Crystal & Space group & Functional & Result \\
\hline
MgAlSn$_2$Pt$_4$ & P4/mmm & ML-DFT (r2SCAN) & unscreened plasma frequency 6.63 eV \\
GaRh$_2$(10$\bar{1}$0) surface & P$\bar{3}$m1 & ML-DFT (r2SCAN) & work function 4.69 eV \\
1L-HfS$_2$/Nb(110) & - & ML-r²SCAN+rVV10 & rigid work of separation 2.47 J/m^2 \\
pyrochlore Y$_2$V$_2$O$_7$ & - & ML-r²SCAN+U and HSE06 & static dielectric constant ε$_0$ 149 \\